Al1 Po2 Tl1 (I4/mcm, #140) / ML-r2SCAN shifted to the HSE06 gap+SOC / absorption coefficient at 589 nm from direct transitions 33.9 per μm